Estimates from a network trained on simulations for materials that may not exist (not simulated directly).

ML-DFT (LDA) run on Ti3MgC2 (Cmcm, orthorhombic) finished: E_form = -0.6 eV/atom
an ML model of a dielectric-dependent hybrid with spin–orbit coupling run on β-(Al0.75Ga0.25)2O3/β-AlIn0.25Ga0.75O3 on β-Al0.25Ga1.75O3(010) (remark: this method failed a lab check) finished: E_c(second layer) - E_c(first layer) = -0.9 eV
ML-DFT (r2SCAN) run on (11-20)-oriented HfNb(PO4)3 surface (R3c, rhombohedral) finished: E_surf = 1.2 J m⁻²
ML-r²SCAN+rVV10 run on Mg2Mn2Zn3HgS8 (Cmm2, orthorhombic), at a temperature of 300 K finished: lattice contribution to thermal conductivity in the isotopically pure limit = 4 W/(m K)
ML-DFT (r2SCAN) run on Ti4Ag3 (C2/m, monoclinic) finished: electrical resistivity at 300 K = 35 μΩ cm
ML-DFT (r2SCAN) run on CoGaSn2 (P2/c, monoclinic) finished: estimated energy gap = 0.0 eV
ML-DFT (r2SCAN) run on NpAsSe (P21/m, monoclinic) finished: G = 46 GPa
ML-r²SCAN+rVV10 run on Pt2Ge(10-10)/BaAl2O4(0001) interface (remark: this method failed a lab check) finished: work of separation = 1.5 J m⁻²
ML-r²SCAN and HSE06 run on Ni2Mg7O9 (P-1) finished: static relative permittivity = 10
ML-DFT (r2SCAN) run on Os5Ir2B7 (P-6m2) finished: G = 189 GPa
ML-r²SCAN with HSE06's shift run on ZrO2–Ta2O5–Lu2O3 glass (60.1 mol% ZrO2, 30.1 mol% Ta2O5, 9.8 mol% Lu2O3) (remark: a learned potential made the glass; this method failed a lab check) finished: estimated E_g (Tauc) = 4.9 eV
ML-r²SCAN+U+rVV10 run on Li3Cr2Br9 (P63/mmc), (10-10) surface, from the bulk band edges finished: valence band maximum below the vacuum level = 7.0 eV